Rough figures, taken from calculations and perturbed at random

Formula & Space group & System & Method & Remark & Result \\
\hline
wurtzite GaN & P63mc & carbon in place of one gallium atom beside a carbon atom occupying a gallium site & approximate HSE06 & - & transition level above valence band (+3/+2) -0.02 eV \\
polar orthorhombic HfO2 & - & Al occupying one Hf site next to Al occupying one Hf site & approximate HSE06 & the host may rearrange around Al_Hf–Al_Hf(0) & binding energy (positive if they attract) (between neutral defects) 1.25 eV \\
diamond cubic Si & - & substitutional Ge on the Si site immediately neighbouring one C atom in place of a host Si atom & approximate HSE06 & - & binding energy for E_F pinned at the conduction band's bottom 0.18 eV \\
α-quartz SiO2 & - & interstitial F atom adjacent to the C-on-Si substitution & approximate HSE06 & some electrons of C_Si–F_i(-3) may be the host's own; C_Si–F_i(-3) may not be converged; C_Si–F_i can rearrange into a lower defect & E(-2/-3) − E_VBM 7.57 eV \\
A-La2O3 & - & Ge atom occupying a La site next to a Hf_La substitution & approximate HSE06 & the host may rearrange around Ge_La–Hf_La(0) & transition level below conduction band (+2/0) 2.09 eV \\
rutile GeO2 & - & N on O's site next to interstitial H & approximate HSE06 & N_O–H_i(+4) may not be converged & position of the +4/+1 level above the VBM 0.35 eV \\
4H-SiC & - & P at a site normally held by Si adjacent to Sc at a site normally held by Si & approximate HSE06 & - & binding energy at E_F = mid-gap 0.21 eV \\
Hf0.5Zr0.5O2 in hafnia's polar orthorhombic form, with Hf and Zr in alternate (001) planes & - & single Ga atom replacing Hf and Ti substituting for Hf on neighbouring sites & approximate HSE06 & - & binding energy of the pair in charge state 0 0.3 eV \\
beta-Si3N4 & - & B on the Si site next to P on the Si site & approximate HSE06 & some electrons of B_Si–P_Si(-4) may be the host's own; B_Si–P_Si(-4) may not be converged; some electrons of P_Si(-3) may be the host's own & binding energy (Fermi level at the conduction band's bottom) -1.45 eV \\
TaC & Fm-3m & copper hopping via vacancies, rock-salt, on Ta's site, paired with a vacancy of Ta & approximate r2SCAN & - & long-range migration barrier (in all three dimensions) 4 eV \\
α-Al2O3 & - & Ge on the Al site next to La at an Al site & approximate HSE06 & - & energy lowering upon pairing, Ge_Al(+1) + La_Al(+1) → Ge_Al–La_Al(+2) -0.51 eV \\
crystalline InGaZnO4, with Ga and Zn ordered in rows & - & nearest-neighbor pair of the Ga vacancy and N replacing an O atom & approximate HSE06 & the host may rearrange around N_O–v_Ga(0); the host may rearrange around v_Ga(0); v_Ga can rearrange into a lower defect & binding energy for N_O(0) + v_Ga(0) → N_O–v_Ga(0) 3.68 eV \\
germanium & - & N at a site normally held by Ge and Sn substituting for Ge on neighbouring sites & approximate HSE06 & - & ε(0/-1) − E_V 0.04 eV \\
antiferrodistortive SrTiO3 & - & Mg substituting for Ti paired with substitutional Al on the Ti site at nearest-neighbour distance & approximate HSE06 & sensitive to the host's soft mode; the perfect host can distort, which the reference lacks; the host may rearrange around Al_Ti–Mg_Ti(0); the host may rearrange around Mg_Ti(0) & pair binding energy at total charge 0 0.36 eV \\
c-BN & - & B vacancy paired with the N vacancy & approximate HSE06 & v_B(-3) may not be converged; v_N can rearrange into a lower defect & binding energy for v_B(-3) + v_N(+1) → v_B–v_N(-2) 4.15 eV \\
bixbyite Sc2O3 & - & P interstitial carrying total charge -1 & approximate r2SCAN & - & energy barrier for diffusion (excluding formation) (in all three dimensions) 0.98 eV \\